Crystal	Space group	Case	Method	Remark	Result
Ca2La7Ga15GeP22	C2/c	(24-1) face	ML-r2SCAN+rVV10	-	ionization potential (IP) 4.32 eV
InPO4	Cmcm	Ni_In center	ML-r2SCAN with HSE06 band edges	further charges may be stable	acceptor ionization energy (-/0) 1.82 eV
Rb3Na3S5	C2	-	ML-r2SCAN+rVV10	-	compression modulus 21.7 GPa
NiIr4	R-3m	-	ML-r²SCAN	-	shear modulus μ 198 GPa